Estimates for ideal, clean interfaces

With surrogate r²SCAN+rVV10, we obtain for Pnma PdSi(111) on P63/mmc Nb2GaC(0001) a work of separation W_sep of 4.23 J/m^2.
Calculations on the corundum-structured In2O3(01−12)/CoAl(110) interface with surrogate r²SCAN+rVV10 (remark: this method failed a lab check: a work of adhesion's change between two substrates) yield a work of separation W_sep of 2.12 J/m^2.
Calculations on the CaF2-type NiSi2(110)/hexagonal Ru(0001) interface with surrogate r²SCAN+rVV10 yield a work of separation W_sep of 4.26 J/m^2.
With surrogate r²SCAN+rVV10, we obtain for the cubic MgS(100)/cubic Rb2TeCl6(100) interface a work of separation W_sep of 0.19 J/m^2.